Surrogate-model predictions

When P63/mmc Nb2GaC(0001) on R-3m KErTe2(10-14) is calculated with estimated r2SCAN+rVV10 (remark: this method failed a lab check: work of separation), the work of separation is 1.71 J/m². We ran estimated r2SCAN+rVV10 on SrHfO3(010) on top of Cu2CdGeSe4(001) and found that its work of separation is 0.89 J/m². When Rh(111) in contact with PbWO4(101) is calculated with estimated r2SCAN+rVV10 (remark: this method failed a lab check: a work of adhesion's change between two substrates), the work of separation is 0.83 J/m². When LaZn(110) on top of Cu2SnTe3(010) is calculated with estimated r2SCAN+rVV10, the work of separation is 1.55 J/m². When tetragonal MoO2(001) on top of YB2(10-11) is calculated with estimated r2SCAN+rVV10, the work of separation is 3.32 J/m². When TiSb2(101) on top of Xe(100) is calculated with estimated r2SCAN+rVV10 (remark: this method failed a lab check: work of separation), the work of separation is 0.18 J/m². When R-3m PdCoO2(01-12) on P21/m Nb2Se3(10-1) is calculated with estimated r2SCAN+rVV10, the work of separation is 0.66 J/m². When PbTe(100) on top of Li2AgSb(110) is calculated with estimated r2SCAN+rVV10, the work of separation is 0.69 J/m². We ran estimated r2SCAN+rVV10 on MnAs(10-10) on top of Fe3Si(110) and found that its work of separation is 2.18 J/m². When HfB12(110) on top of NdAlO3(10-14) is calculated with estimated r2SCAN+rVV10 (remark: this method failed a lab check: work of separation), the work of separation is 2.66 J/m². We ran estimated r2SCAN+rVV10 on BeTe(111)B on top of Mg2Ge(111) and found that its work of separation is 0.9 J/m². When NdZn(110) on top of Pd4Se(100) is calculated with estimated r2SCAN+rVV10, the work of separation is 3.63 J/m².